{"compound": "Hf3Ni2Ge3", "space_group": "Cmcm", "system": "neutral Ge vacancy, Ge-rich", "method": "ML-DFT-r2SCAN", "defect formation enthalpy ΔHf [eV]": 2.9}
{"compound": "tetragonal Zn2GaPN4", "space_group": "No. 82", "system": "substitutional O impurity at the N site", "method": "an ML model of the study of a defect (r2SCAN, against HSE06's band edges)", "remark": "further charges may be stable", "defect formation energy at mid-gap under the most favorable growth conditions [eV]": 0.6}
{"compound": "BaCa3Bi8Au24", "space_group": "Cmm2", "system": "Au and Bi on each other's sites, charge: 0", "method": "ML-DFT-r2SCAN", "antisite pair formation energy (nearby sites) [eV]": 0.7}
{"compound": "LiBe2AlS4", "space_group": "Pc", "system": "temperature: 300", "method": "ML-DFT-r2SCAN", "direction-averaged phonon thermal conductivity of the isotopically pure crystal at 300 K from the Boltzmann transport equation with r2SCAN [W/m·K]": 28}
{"compound": "monoclinic Cs2TiTe3O12", "space_group": "No. 5", "system": "(100) facet", "method": "ML-DFT-r2SCAN", "VBM depth below vacuum [eV]": 6.2}
{"compound": "R3m InSe(0001) on Pmn21 Ag3PS4(100)", "method": "ML-r2SCAN+rVV10 with HSE06 band edges", "valence band lineup (InSe measured from Ag3PS4) [eV]": 0.1}
{"compound": "TiC (100)/ML SnS", "method": "ML-r2SCAN+rVV10", "unrelaxed interfacial cleavage energy [J/m2]": 0.7}
{"compound": "a-Zr0.7P0.3O1.31N0.56/Si interface", "method": "ML-r2SCAN with hybrid band edges", "remark": "a learned potential made the glass; this method failed a lab check", "conduction band offset (Zr0.7P0.3O1.31N0.56 relative to Si) [eV]": 1.1}
{"compound": "BaY2Hf4S12", "space_group": "C2/m", "method": "ML-r2SCAN+rVV10", "predicted band gap [eV]": 2.0}
{"compound": "tetragonal Ba3Pt2O7", "space_group": "No. 139", "system": "platinum–barium anti-site defect pair, charge: 0", "method": "ML-DFT-r2SCAN", "antisite pair formation energy (nearby sites) [eV]": 5.3}
{"compound": "a-Sn15Ge45Sb4Te36 (at.%)", "method": "ML-r2SCAN+rVV10", "remark": "a learned potential made the glass", "energy of formation [eV atom⁻¹]": 0.0}
{"compound": "cubic CaO", "space_group": "No. 225", "system": "(331) facet", "method": "ML-DFT-r2SCAN", "ΔE_S* (r2SCAN) [eV]": -0.5}
{"compound": "NaTaBe2N6", "space_group": "P-1", "system": "N vacancy", "method": "ML-r2SCAN with HSE06 band edges", "remark": "further charges may be stable", "(+1/0) defect level above the top of the valence band [eV]": 2.3}
{"compound": "interface of In0.8125Al0.125Ga0.0625As with AlGaAs (Al content 81.25%), strained to Ge (110)", "method": "ML-HSE06 with spin–orbit coupling", "remark": "this method failed a lab check", "valence band lineup (In0.8125Al0.125Ga0.0625As measured from Al0.8125Ga0.1875As) [eV]": 0.7}
{"compound": "orthorhombic ordered Y2Ta0.5Nb0.5Te0.5Se0.5", "space_group": "No. 47", "system": "(101) facet", "method": "ML-r2SCAN+rVV10", "WF [eV]": 3.2}
{"compound": "monoclinic B4C (010) on rhombohedral LaCuO2 (01-12)", "method": "ML-r2SCAN+rVV10", "remark": "this method failed a lab check", "work of separation W_sep [J/m2]": 2.3}
{"compound": "cubic La5Ga15Ir16", "space_group": "No. 204", "system": "(100) facet", "method": "ML-DFT-r2SCAN", "surface energy [J/m2]": 1.6}
{"compound": "In0.6875Ga0.3125As/AlAs0.25Sb0.75 on InP(001)", "method": "ML-HSE06 with spin–orbit coupling", "remark": "this method failed a lab check", "valence band lineup (In0.6875Ga0.3125As measured from AlAs0.25Sb0.75) [eV]": -0.2}
{"compound": "MoNi3/6H-SiC (000-1) metal-semiconductor junction", "method": "ML-DFT-r2SCAN", "specific interface energy γi [J/m2]": 1.4}
{"compound": "orthorhombic BaTh2NpN5", "space_group": "No. 71", "method": "ML-DFT-r2SCAN", "electron band mass [m₀]": 1.8}
{"compound": "NiSb2/AlN (0001) metal-semiconductor junction", "method": "ML-DFT-r2SCAN", "specific interface energy γi [J/m2]": 2.1}
{"compound": "Nb", "space_group": "Im-3m", "system": "dilute Ti solute", "method": "ML-DFT-r2SCAN", "ΔH_sol (elemental solute reference) [eV]": 0.2}
{"compound": "Ni71La29 metallic glass (at.%)", "method": "ML-DFT-r2SCAN", "remark": "a learned potential made the glass; the modulus is about 15% above a fully relaxed glass's", "Young's modulus E [GPa]": 59}
{"compound": "hexagonal WS2 (0001) contacted by hexagonal Ru (10-11)", "method": "ML-r2SCAN+rVV10 with HSE06 band edges", "remark": "this method failed a lab check", "n-type Schottky barrier [eV]": 0.7}
{"compound": "cubic BaMoO3 (111) on TaAu2 (10-10) (P6/mmm)", "method": "ML-r2SCAN+rVV10", "remark": "this method failed a lab check", "work of separation W_sep [J/m2]": 3.6}
{"compound": "BaAgPO4", "space_group": "Pnma", "method": "ML-DFT-r2SCAN", "hole effective mass [m₀]": 2.8}
{"compound": "tetragonal ZnSnP2 (110) contacted by cementite-type Cr3C (001)", "method": "ML-r2SCAN+rVV10 with HSE06 band edges", "remark": "this method failed a lab check", "n-type Schottky barrier [eV]": 0.8}
{"compound": "interface of InPSb (Sb content 18.75%) with AlAsSb (Sb content 87.5%), strained to InAs (001)", "method": "ML-HSE06 with spin–orbit coupling", "remark": "this method failed a lab check", "valence band lineup (InP0.8125Sb0.1875 measured from AlAs0.125Sb0.875) [eV]": -0.2}
{"compound": "tetragonal ScZr2Ru5B2", "space_group": "No. 119", "method": "ML-DFT-r2SCAN", "shear elastic modulus [GPa]": 100}
{"compound": "VS2/ML PtTe2", "method": "ML-r2SCAN+rVV10 with HSE06 band edges", "remark": "this method failed a lab check", "n-type Schottky barrier [eV]": 0.9}
{"compound": "amorphous Ga31Ge22Se47", "method": "an ML model of a learned potential", "density ρ [g/cc]": 4.7}
{"compound": "a-ZrO2–HfO2–BaO–SiO2 (74 mol% ZrO2, 15 mol% HfO2, 7 mol% BaO, 4 mol% SiO2)", "method": "ML-r2SCAN+rVV10", "remark": "a learned potential made the glass", "Young's modulus E [GPa]": 125}